A fitted model's guesses for materials that may not exist

La2O3 (P-3m1), neutral O vacancy, O-rich by ML-r2SCAN meta-GGA → formation energy 6.52 eV
BaTcMnP2 (I-4m2, No. 119) by ML-r2SCAN meta-GGA → bulk modulus 71 GPa
β-Al0.5In0.25Ga1.25O3/β-AlInxGa1−xO3 (x = 0.5) heterojunction on a (010) β-Al1.25Ga0.75O3 substrate by an ML model of a dielectric-dependent hybrid + SOC (remark: this method failed a lab check) → electron barrier from the first layer into the second -0.25 eV
Pd3Bi2S2 (C2/m, No. 12) by ML-DFT (PBEsol) → resistivity at 300 K 49 μΩ cm
ScP3O9 (Cc), (010) surface by ML-r2SCAN meta-GGA → ionization potential 8.00 eV
2L-LaSe2S by ML-r2SCAN+rVV10 (remark: this method failed a lab check) → work of separation 0.364 J/m²
ZnIn2Se4 (P-42m, No. 111) by ML-r2SCAN and r2SCAN+rVV10 → static dielectric constant 10.3
V2O3(SeO3)2 (P21/c, No. 14), Si incorporated on the vanadium sublattice (Si_V) by ML-r2SCAN+rVV10 with HSE06 band edges (remark: further charges may be stable) → transition level above valence band (0/-1) 1.68 eV
cubic MgAu (110)/hexagonal MoTe2 (0001) interface by ML-r2SCAN+rVV10 with HSE06 band edges (remark: this method failed a lab check) → electron barrier 0.29 eV
La (P63/mmc, No. 194), Sn at infinite dilution by ML-r2SCAN meta-GGA → heat of solution from its element -1.78 eV
Sn (100)/single-layer BiOI by ML-r2SCAN+rVV10 → unrelaxed work of separation 0.30 J/m²
Ti5F4 (P41212, No. 92) by ML-r2SCAN, quasi-harmonic to first order → mean linear thermal expansion at 300 K by r2SCAN 10.8 10⁻⁶/K
a-Al17.2Hf9.9Si7.7La1.8O63.5 by ML-r2SCAN+rVV10 (remark: a learned potential made the glass) → Young's modulus 121 GPa
BaBi4Mo10O28 (Cmcm, No. 63) by ML-r2SCAN meta-GGA (remark: without LO-TO splitting) → highest zone-center phonon frequency 831 cm⁻¹
Dy3Co2Ga9 (Immm, No. 71) by ML-r2SCAN meta-GGA → plasma frequency 2.51 eV
ordered Ba0.5Sr1.5CaWO6 (P3, No. 143) by ML-r2SCAN meta-GGA → mean electron effective mass 1.52 electron masses
BiScAu3(11-3) slab (P21/m, No. 11) by ML-r2SCAN meta-GGA → work function 4.30 eV
amorphous Ge23In46Y31 by ML-r2SCAN+rVV10 (remark: a learned potential made the glass) → density 6.18 g/cm³
Ba2NiRuO6 (P21/c, No. 14) by ML-r2SCAN+U → mean electron effective mass 7.1 electron masses
cubic Li2Te (111) deposited on trigonal SiO2 (10-10) by ML-r2SCAN+rVV10 with HSE06 band edges → valence offset (film less substrate) 3.75 eV
Ge7Sb8 (P-3m1), (0001) surface by ML-r2SCAN meta-GGA → work function 4.53 eV
Ga2Pt2Zn (Immm, No. 71) by ML-r2SCAN meta-GGA → resistivity at 300 K 11.8 μΩ cm
BaTi2O5(001) slab (C2, No. 5) by ML-RPBE → adsorption energy of H by RPBE 0.29 eV
ZrTi2NbN4 (P2/m, No. 10) by ML-HSE06 hybrid DFT → predicted band gap 0.00 eV
amorphous Al67Mg22Si11 oxide by ML-r2SCAN meta-GGA (remark: a learned potential made the glass) → formation energy -3.05 eV/atom
Ga4As3P (P-43m), Mg on Ga's site by ML-HSE06 hybrid DFT (remark: further charges may be stable) → transition level above valence band (0/-1) 0.04 eV
Ge2FeS3 (Pnma, No. 62) by ML-r2SCAN meta-GGA → predicted band gap 0.51 eV
Cr2NSn (P63/mmc), N and Sn on each other's sites, charge: 0 by ML-r2SCAN meta-GGA → energy to exchange two nearby atoms 4.05 eV
ZnThS3 (P1, No. 1) by ML-r2SCAN+rVV10 and HSE06 → static dielectric constant 17.1
KLaSi(110) slab (P-1, No. 2) by ML-r2SCAN meta-GGA → surface energy 0.41 J/m²
GaP (001) covered by Ti2AlN by ML-r2SCAN meta-GGA → interface energy -0.53 J/m²
1T-PdTe2 (0001)/α-Ga (001) stack by ML-r2SCAN+rVV10 (remark: this method failed a lab check) → work of separation 0.94 J/m²